Rough figures, taken from calculations and perturbed at random.

Our approximate r²SCAN estimate of the E(impurity at interface) − E(impurity in bulk Si) for Cu as an interstitial at the interface of Ge on Si(110) (0.8×10¹⁴ per cm²) (remark: another sort of site lies lower) is about 0.10 eV.
Applied to zinc incorporated on aluminum, gallium or indium sites at the interface between In0.5Al0.5P and the In0.5Ga0.5P(001) substrate (1.55×10¹⁴ per cm²), approximate HSE gives the interface segregation energy with respect to a bulk-like site in In0.5Al0.5P as -0.1 eV.
This section concerns S substituting for Ge or Si at the Si0.75Ge0.25/Si(001) heterointerface (0.84×10¹⁴ per cm²) (remark: the alloy is an ordered stand-in), whose E(impurity at interface) − E(impurity in bulk Si) in approximate r²SCAN is -0.1 eV.
Question: For the Si/Si0.75Ge0.25(001) heterostructure with Se replacing an interfacial Ge or Si atom (1.66×10¹⁴ per cm²) (remark: the alloy is an ordered stand-in), what is the E(impurity at interface) − E(impurity in bulk Si) in approximate r²SCAN? Answer: -0.03 eV.
For Cl_i at the Ge/Si(111) heterointerface (1.95×10¹⁴ per cm²) (remark: another sort of site lies lower), the E(impurity at interface) − E(impurity in bulk Si) at the approximate HSE level of theory is -0.29 eV.
